Machine-learning estimates, not calculations

{"formula": "baddeleyite (ZrO₂)", "case": "pair made of an Ag substitutional on Zr and interstitial H (Ag(Zr)–Hᵢ)", "xc": "surrogate DFT-HSE06", "binding energy (positive if they attract) (Ag_Zr(0) + H_i(+1) → Ag_Zr–H_i(+1)) [eV]": 0.53}
{"formula": "ZrHfO₄", "sg": "Pc, no. 7", "case": "pair made of a C substitutional on O and a Li substitutional on Zr (C(O)–Li(Zr)), an ordered alloy", "xc": "ML-DFT-HSE06", "binding energy (positive if they attract) (C_O(+2) + Li_Zr(-3) → C_O–Li_Zr(-1)) [eV]": 2.31}
{"formula": "zincite (ZnO)", "case": "pair made of interstitial F and interstitial Zn (Fᵢ–Znᵢ)", "xc": "ML-DFT-HSE06", "binding energy (positive if they attract) (Fermi level at the valence band's top) [eV]": 0.56}
{"formula": "wurtzite BeO", "sg": "P6₃mc, no. 186", "case": "pair made of a La substitutional on Be and a Mg substitutional on Be (La(Be)–Mg(Be))", "xc": "estimated DFT-HSE06", "binding energy (positive if they attract) (La_Be(+1) + Mg_Be(0) → La_Be–Mg_Be(+1)) [eV]": 0.16}
{"formula": "HfSiO₄", "sg": "I4₁/amd, no. 141", "case": "pair made of a C substitutional on O and interstitial H (C(O)–Hᵢ)", "xc": "ML-DFT-HSE06", "binding energy (positive if they attract) (Fermi level at mid-gap) [eV]": 3.02}
{"formula": "zincblende GaP", "sg": "F-43m, no. 216", "case": "pair made of a Hf substitutional on Ga and interstitial Co (Hf(Ga)–Coᵢ)", "xc": "ML-estimated DFT-HSE06", "binding energy (positive if they attract) (Hf_Ga(+1) + Co_i(+1) → Hf_Ga–Co_i(+2)) [eV]": -0.25}
{"formula": "beta-SiC", "case": "pair made of a K substitutional on C and a N substitutional on C (K(C)–N(C))", "xc": "ML-DFT-HSE06", "binding energy (positive if they attract) (Fermi level at mid-gap) [eV]": 1.02}
{"formula": "alpha-quartz SiO₂", "case": "pair made of an As substitutional on Si and a Br substitutional on O (As(Si)–Br(O))", "xc": "ML-DFT-HSE06", "binding energy (positive if they attract) (As_Si(+1) + Br_O(+1) → As_Si–Br_O(+2)) [eV]": -0.93}
{"formula": "h-BN", "sg": "P6₃/mmc, no. 194", "case": "pair made of a C substitutional on N and a F substitutional on N (C(N)–F(N))", "xc": "ML-DFT-HSE06", "binding energy (positive if they attract) (C_N(-1) + F_N(+1) → C_N–F_N(0)) [eV]": 1.82}
{"formula": "antiferrodistortive TiSrO₃", "case": "pair made of a Ca substitutional on Ti and interstitial K (Ca(Ti)–Kᵢ)", "xc": "estimated DFT-HSE06", "binding energy (positive if they attract) (Ca_Ti(0) + K_i(+1) → Ca_Ti–K_i(+1)) [eV]": 0.13}
{"formula": "ZnGaInO₄", "sg": "P2/m, no. 10", "case": "pair made of an As substitutional on In and a Be substitutional on In (As(In)–Be(In)), an ordered alloy", "xc": "ML-estimated DFT-HSE06", "binding energy (positive if they attract) (As_In(+2) + Be_In(0) → As_In–Be_In(+2)) [eV]": 0.37}
{"formula": "beta-Ga₂O₃", "case": "pair made of a Nb substitutional on Ga and a Si substitutional on Ga (Nb(Ga)–Si(Ga))", "xc": "ML-predicted DFT-HSE06", "binding energy (positive if they attract) (Nb_Ga(+1) + Si_Ga(+1) → Nb_Ga–Si_Ga(+2)) [eV]": -0.29}
{"formula": "diamond-cubic Ge", "case": "pair made of Se on a lattice site and interstitial H (Se(Ge)–Hᵢ)", "xc": "estimated DFT-HSE06", "binding energy (positive if they attract) (Fermi level at mid-gap) [eV]": 1.24}
{"formula": "alpha-quartz GeO2", "sg": "P3121", "case": "Zr on Ge's site next to a vacancy of O", "xc": "estimated DFT-HSE06", "binding energy (positive if they attract) (Zr_Ge(0) + v_O(+2) → Zr_Ge–v_O(+2)) [eV]": 0.85}
{"formula": "monoclinic HfO₂", "sg": "P2₁/c, no. 14", "case": "pair made of a vacancy on the O sublattice and interstitial Li (V(O)–Liᵢ)", "xc": "ML-estimated DFT-HSE06", "binding energy (positive if they attract) (v_O(+2) + Li_i(+1) → v_O–Li_i(+3)) [eV]": -0.17}
{"formula": "alpha-GaN", "case": "pair made of an Y substitutional on Ga and interstitial Cu (Y(Ga)–Cuᵢ)", "xc": "ML-predicted DFT-HSE06", "binding energy (positive if they attract) (between neutral defects) [eV]": 0.28}
{"formula": "cubic ZnSe", "case": "pair made of a S substitutional on Se and a Sc substitutional on Zn (S(Se)–Sc(Zn))", "xc": "ML-DFT-HSE06", "binding energy (positive if they attract) (Fermi level at the valence band's top) [eV]": 0.11}
{"formula": "bixbyite In₂O₃", "case": "pair made of a F substitutional on O and a Sc substitutional on In (F(O)–Sc(In))", "xc": "surrogate DFT-HSE06", "binding energy (positive if they attract) (F_O(+1) + Sc_In(0) → F_O–Sc_In(+1)) [eV]": 0.12}
{"formula": "2H-WSe₂", "case": "pair made of a Ga substitutional on Se and a vacancy on the Se sublattice (Ga(Se)–V(Se))", "xc": "surrogate DFT-HSE06", "binding energy (positive if they attract) (Fermi level at mid-gap) [eV]": 0.51}
{"formula": "rhombohedral AlLaO₃", "sg": "R-3c, no. 167", "case": "pair made of a Fe substitutional on La and a Mg substitutional on Al (Fe(La)–Mg(Al))", "xc": "ML-predicted DFT-HSE06", "binding energy (positive if they attract) (between neutral defects) [eV]": 0.82}
{"formula": "C-type Y₂O₃", "case": "pair made of a Nb substitutional on Y and a vacancy on the Y sublattice (Nb(Y)–V(Y))", "xc": "ML-DFT-HSE06", "binding energy (positive if they attract) (between neutral defects) [eV]": 5.53}
{"formula": "sinoite (Si₂N₂O)", "case": "pair made of a Mg substitutional on Si and a Sc substitutional on Si (Mg(Si)–Sc(Si))", "xc": "ML-DFT-HSE06", "binding energy (positive if they attract) (Mg_Si(-1) + Sc_Si(-1) → Mg_Si–Sc_Si(-2)) [eV]": -0.24}
{"formula": "rutile SnO₂", "sg": "P4₂/mnm, no. 136", "case": "pair made of a C substitutional on O and a F substitutional on O (C(O)–F(O))", "xc": "ML-DFT-HSE06", "binding energy (positive if they attract) (C_O(+6) + F_O(+1) → C_O–F_O(+7)) [eV]": -1.66}
{"formula": "β-Si₃N₄", "case": "pair made of a Lu substitutional on Si and a Sc substitutional on Si (Lu(Si)–Sc(Si))", "xc": "ML-DFT-HSE06", "binding energy (positive if they attract) (between neutral defects) [eV]": 0.48}
{"formula": "w-AlN", "case": "pair made of a Na substitutional on Al and a P substitutional on Al (Na(Al)–P(Al))", "xc": "ML-DFT-HSE06", "binding energy (positive if they attract) (Na_Al(0) + P_Al(+2) → Na_Al–P_Al(+2)) [eV]": 0.86}
{"formula": "α-Al2O3", "sg": "R-3c", "case": "Ta on Al's site next to interstitial Cr", "xc": "surrogate DFT-HSE06", "binding energy (positive if they attract) (Ta_Al(+2) + Cr_i(+3) → Ta_Al–Cr_i(+5)) [eV]": -2.1}
{"formula": "ZB InP", "case": "pair made of an I substitutional on P and a Nb substitutional on In (I(P)–Nb(In))", "xc": "estimated DFT-HSE06", "binding energy (positive if they attract) (I_P(0) + Nb_In(0) → I_P–Nb_In(0)) [eV]": 0.62}
{"formula": "cubic BAs", "sg": "F-43m", "case": "F on As's site next to In on B's site", "xc": "estimated DFT-HSE06", "binding energy (positive if they attract) (F_As(+2) + In_B(0) → F_As–In_B(+2)) [eV]": 1.34}
{"formula": "CuAu-I ordered GaInAs₂", "case": "pair made of a vacancy on the Ga sublattice and a vacancy on the Ga sublattice (V(Ga)–V(Ga)), an ordered alloy", "xc": "ML-DFT-HSE06", "binding energy (positive if they attract) (v_Ga(-1) + v_Ga(-1) → v_Ga–v_Ga(-2)) [eV]": 0.61}
{"formula": "rocksalt MgO", "case": "pair made of a S substitutional on O and interstitial Na (S(O)–Naᵢ)", "xc": "ML-DFT-HSE06", "binding energy (positive if they attract) (S_O(0) + Na_i(+1) → S_O–Na_i(+1)) [eV]": 0.13}
{"formula": "zincblende SiGe", "sg": "F-43m, no. 216", "case": "pair made of a N substitutional on Si and a Sc substitutional on Si (N(Si)–Sc(Si)), an ordered alloy", "xc": "surrogate DFT-HSE06", "binding energy (positive if they attract) (N_Si(+1) + Sc_Si(-1) → N_Si–Sc_Si(0)) [eV]": 0.71}
{"formula": "zincblende GaAs", "case": "pair made of a C substitutional on As and a Lu substitutional on Ga (C(As)–Lu(Ga))", "xc": "ML-predicted DFT-HSE06", "binding energy (positive if they attract) (Fermi level at the conduction band's bottom) [eV]": 0.25}